Estimates for ideal, clean interfaces

{"compound": "film of trigonal Co₂AlSi₂(11-20) on cubic Co₂MnGa(110)", "method": "surrogate r2SCAN+rVV10", "work of separation per unit area [J m-2]": 3.93}
{"compound": "film of β-Mo₂N(100) on cubic SrTl(110)", "method": "surrogate r2SCAN+rVV10", "work of separation per unit area [J m-2]": 1.9}